A fitted model's guesses (not calculations)

- RhPtInSb (Pmn21): ML-PBEsol + SOC resistivity ρ at 300 K 23.2 μΩ cm
- Pd(111) on rock salt-structured MgO(110): ML-r²SCAN+rVV10 with HSE06 band edges barrier height ΦBn 3.62 eV
- KTaO3/PbZrO3 on Ba0.5Sr0.5ZrO3(001): an ML model of a dielectric-dependent hybrid + SOC (remark: this method failed a lab check) ΔEv (first layer relative to the second layer) -0.58 eV
- CaYTa4Se12 (Pna21): ML-r²SCAN+rVV10 shear modulus of elasticity 23.7 GPa
- KCu2TcBr8 (P-1): ML-r²SCAN+rVV10 hole effective mass mh* 5.2 m_0
- AgAlTi2O6 (Pnma): ML-HSE06 estimated band gap Eg 3.64 eV
- amorphous SiO2/HfO2 with an oxide layer of 50% Ta and 50% Zr: ML-r²SCAN (remark: a learned potential made the glass; this method failed a lab check; the HfO2 is largely crystalline) threshold voltage shift ΔVth -0.115 V
- NbVO4 (I41md): ML-PBEsol+U (remark: without LO-TO splitting) maximum zone-center phonon frequency (no LO-TO splitting) 806 cm⁻¹